Crystal & Space group & Case & Theory & Remark & Result \\
\hline
Pd(001) on LiNbO3(11−20) (lithium niobate structure) & - & - & ML-r2SCAN+rVV10 with HSE06 band edges & - & Schottky barrier to the conduction band 1.37 eV \\
pyrite-type magnesium fluoride & - & indium on the magnesium site (In$_\text{Mg}$) & an ML model of the study of a defect (r2SCAN, against HSE06's band edges) & further charges may be stable & defect formation energy E$_{f}$ (E$_{F}$ at midgap, most favorable chemical potentials) 0.02 eV \\
ZnO & F-43m & N on O's site & ML-DD-RSH-CAM & further charges may be stable & (-1/0) CTL above the VBM 2.72 eV \\
Hf(0001) on Al-ended Ti3AlC2(0001) (312 MAX structure) & - & - & ML-r2SCAN+rVV10 & this method failed a lab check & work of separation 3.60 J/m2 \\
Rh$_{3}$Ti (111) surface & Pm$\bar{3}$m, #221 & - & ML-r2SCAN meta-GGA & - & E$_{ads}$ of H$_{2}$O (r2SCAN) -0.81 eV \\
Cd$_{0.9375}$Mg$_{0.0625}$S$_{0.125}$Te$_{0.875}$/HgCdTe (68.75% Hg) on a (001) CdTe substrate & - & - & ML-HSE06 + SOC & this method failed a lab check & valence-band edge of the first layer above that of the second layer -0.39 eV \\
C$_{10}$H$_{10}$ClPO$_{3}$ & P2$_{1}$, #4 & - & ML-r2SCAN+rVV10 & - & ΔE$_{f}$ -0.34 eV/atom \\
Sr2OsN4 & P21/m & (100) surface & ML-r2SCAN meta-GGA & - & ionization potential (IP) 3.84 eV \\